Within ML-r2SCAN+rVV10, glassy 75.8MgO-24.2In2O3 (mol%) (remark: a learned potential made the glass) is found to have a density of 4.9 g/cm³.
La2NiAlO6 [C2/m] was studied in ML-r2SCAN+U, where its bulk modulus equals 180 GPa.
Within ML-r2SCAN, the (201) surface of Ir5Ni2 [C2/c] is found to have a work function of 5.2 eV.
Within ML-r2SCAN+rVV10, a Te(10-10)/SrCaSi(001) stack (remark: this method failed a lab check) is found to have a work of separation of 1.5 J/m².